These calculated values have been blurred a little, so none is exact

Q: What does approximate HSE give for As substituting for N complexed with C substituting for N in wurtzite GaN (P6₃mc, #186)?
A: The binding energy of the complex (positive if bound) for As_N[+] + C_N[+] + h⁺ ⇌ (As_N-C_N)[3+] is 1.68 eV.

Task: estimate the approximate HSE result for Be on Si's site next to vanadium (V, which isn't a vacancy) on Si's site in 4H-SiC (P63mc).
Answer: binding energy of the complex (positive if bound) for neutral defects 1.27 eV

Q: What does approximate HSE give for Hf on In's site next to a vacancy of In in InGaZnO4 (P2/m) (an ordered alloy) (remark: the host may rearrange around Hf_In–v_In(+1); Hf_In–v_In can rearrange into a lower defect; the host may rearrange around v_In(0))?
A: The binding energy of the complex (positive if bound) for Hf_In[+] + Va_In[0] ⇌ (Hf_In-Va_In)[+] is 0.97 eV.

Q: What does approximate HSE give for Na on Cd's site next to a vacancy of Cd in zinc-blende CdTe (F-43m)?
A: The binding energy of the complex (positive if bound) for Fermi level in the middle of the gap is 0.16 eV.

Q: What does approximate HSE give for Ti substituting for Si complexed with interstitial H in beta-Si₃N₄?
A: The binding energy of the complex (positive if bound) for neutral defects is 1 eV.

Q: What does approximate HSE give for Ca on Al's site next to Hf on Al's site in α-Al2O3 (R-3c)?
A: The binding energy of the complex (positive if bound) for Ca_Al[−] + Hf_Al[+] ⇌ (Ca_Al-Hf_Al)[0] is 0.53 eV.

Q: What does approximate HSE give for a C vacancy complexed with interstitial H in diamond (C)?
A: The binding energy of the complex (positive if bound) for Va_C[−] + Hᵢ[−] ⇌ (Va_C-Hᵢ)[2−] is 5.13 eV.

Q: What does approximate HSE give for S substituting for As complexed with Si substituting for Ga in zinc-blende GaAs (F-43m, #216)?
A: The binding energy of the complex (positive if bound) for neutral defects is -0.15 eV.

Task: estimate the approximate HSE result for Mg substituting for Ga complexed with a vacant Ga site in zinc-blende GaP (F-43m, #216) (remark: Mg_Ga–v_Ga can rearrange into a lower defect; v_Ga can rearrange into a lower defect).
Answer: binding energy of the complex (positive if bound) for Fermi level in the middle of the gap -0.14 eV

Q: What does approximate HSE give for S substituting for O complexed with the O self-interstitial in α-quartz SiO₂?
A: The binding energy of the complex (positive if bound) for S_O[0] + Oᵢ[2−] ⇌ (S_O-Oᵢ)[2−] is 0.62 eV.

Task: estimate the approximate HSE result for Ge on In's site next to Si on In's site in bixbyite In2O3 (Ia-3).
Answer: binding energy of the complex (positive if bound) for Ge_In[+] + Si_In[+] ⇌ (Ge_In-Si_In)[2+] -0.08 eV

Task: estimate the approximate HSE result for La on Zr's site next to Ti on Zr's site in monoclinic ZrO2 (P21/c) (remark: the host may rearrange around La_Zr–Ti_Zr(+1)).
Answer: binding energy of the complex (positive if bound) for La_Zr[0] + Ti_Zr[+] ⇌ (La_Zr-Ti_Zr)[+] 0.38 eV

Q: What does approximate HSE give for Ca substituting for Ga complexed with Li substituting for Ga in β-Ga₂O₃?
A: The binding energy of the complex (positive if bound) for Ca_Ga[−] + Li_Ga[+] ⇌ (Ca_Ga-Li_Ga)[0] is 1.51 eV.

Q: What does approximate HSE give for Sr substituting for La complexed with interstitial H in A-La₂O₃ (remark: the host may rearrange around Sr_La–H_i(+1))?
A: The binding energy of the complex (positive if bound) for Sr_La[0] + Hᵢ[+] ⇌ (Sr_La-Hᵢ)[+] is 0.53 eV.

Task: estimate the approximate HSE result for C substituting for O complexed with N substituting for O in HfO₂ (Pca2₁, #29).
Answer: binding energy of the complex (positive if bound) for C_O[2−] + N_O[−] ⇌ (C_O-N_O)[3−] -0.44 eV

Task: estimate the approximate HSE result for As substituting for Si complexed with a vacant Si site in zinc-blende SiGe (an ordered alloy) (remark: As_Si–v_Si(0) can rearrange into a lower defect).
Answer: binding energy of the complex (positive if bound) for neutral defects 0.97 eV

Task: estimate the approximate HSE result for a vacancy of As next to interstitial H in zinc-blende AlAs (F-43m).
Answer: binding energy of the complex (positive if bound) for Fermi level in the middle of the gap 2.02 eV

Q: What does approximate HSE give for Bi on a lattice site complexed with interstitial H in diamond-cubic Ge (Fd-3m, #227)?
A: The binding energy of the complex (positive if bound) for Fermi level at the valence band maximum is -0.19 eV.

Q: What does approximate HSE give for N on a lattice site complexed with Sn on a lattice site in diamond cubic Si (Fd-3m, #227)?
A: The binding energy of the complex (positive if bound) for N_Si[0] + Sn_Si[0] ⇌ (N_Si-Sn_Si)[0] is 0.63 eV.

Task: estimate the approximate HSE result for F substituting for O complexed with Sr substituting for Hf in HfZrO₄ (Pc, #7) (an ordered alloy).
Answer: binding energy of the complex (positive if bound) for neutral defects 4.18 eV

Q: What does approximate HSE give for a vacant La site complexed with a vacant O site in rhombohedral LaAlO₃ (R-3c, #167)?
A: The binding energy of the complex (positive if bound) for Va_La[3−] + Va_O[+] ⇌ (Va_La-Va_O)[2−] is 0.11 eV.

Task: estimate the approximate HSE result for Zn substituting for Ga complexed with a vacant Ga site in cubic GaSb.
Answer: binding energy of the complex (positive if bound) for Zn_Ga[−] + Va_Ga[3−] ⇌ (Zn_Ga-Va_Ga)[4−] -0.85 eV

Task: estimate the approximate HSE result for La substituting for Hf complexed with Si on the Hf site in hafnon (HfSiO₄).
Answer: binding energy of the complex (positive if bound) for neutral defects 0.75 eV

Task: estimate the approximate HSE result for N substituting for O complexed with a vacant O site in wurtzite ZnO.
Answer: binding energy of the complex (positive if bound) for N_O[−] + Va_O[2+] ⇌ (N_O-Va_O)[+] 0.53 eV

Task: estimate the approximate HSE result for F on O's site next to N on O's site in cubic Sc2O3 (Ia-3).
Answer: binding energy of the complex (positive if bound) for F_O[+] + N_O[2+] ⇌ (F_O-N_O)[3+] -0.38 eV

Q: What does approximate HSE give for Ga on Al's site next to Ge on Al's site in wurtzite AlN (P63mc)?
A: The binding energy of the complex (positive if bound) for Ga_Al[0] + Ge_Al[+] ⇌ (Ga_Al-Ge_Al)[+] is -0.58 eV.

Task: estimate the approximate HSE result for O substituting for P complexed with a vacant In site in cubic InP (F-43m, #216) (remark: O_P–v_In can rearrange into a lower defect; v_In can rearrange into a lower defect).
Answer: binding energy of the complex (positive if bound) for O_P[+] + Va_In[−] ⇌ (O_P-Va_In)[0] 1.4 eV

Q: What does approximate HSE give for B on the N site complexed with interstitial H in h-BN?
A: The binding energy of the complex (positive if bound) for neutral defects is 3.13 eV.